Machine-learning estimates for materials that may not exist (not first-principles results).

| Crystal | Space group | System | Method | Remark | Result |
|---|---|---|---|---|---|
| Ba1 O5 Sm2 Zn1 | I4/mcm, #140 | - | ML-DFT (r2SCAN) | - | ion-clamped dielectric constant (r²SCAN) 4.37 |
| Co4 Fe5 Ge3 Nb3 | R3m, #160 | - | ML-DFT (r2SCAN) | - | Drude plasma energy ħΩ_p 1.73 eV |
| Rh2Ge on AlSb(001) | - | - | ML-r²SCAN with HSE06 band edges | this method failed a lab check | n-type Schottky barrier 1.02 eV |
| hafnium tungstate | C2/m, #12 | - | ML-DFT (r2SCAN) | - | E_form -2.68 eV/atom |
| Cr3 Mo2 V4 | P-3m1, #164 | - | ML-DFT (r2SCAN) | - | shear modulus μ 81 GPa |
| Sr4LiZn2Ga3 | Fdd2 | Ga migration by the interstitial mechanism, path: the easiest | ML-r²SCAN on a learned potential's paths | - | migration barrier 0.47 eV |
| In₀.₈₇₅Al₀.₁₂₅As₀.₃₁₂₅P₀.₆₈₇₅/In₀.₂₅Al₀.₄₃₇₅Ga₀.₃₁₂₅As interface (substrate: MgS(110)) | - | - | ML-HSE06 with spin–orbit coupling | this method failed a lab check | barrier height for holes going from In₀.₈₇₅Al₀.₁₂₅As₀.₃₁₂₅P₀.₆₈₇₅ to In₀.₂₅Al₀.₄₃₇₅Ga₀.₃₁₂₅As -0.02 eV |
| cesium nickel chloride | P6₃/mmc, #194 | - | ML-r²SCAN+U+rVV10 and HSE06 | - | ε_inf 3.04 |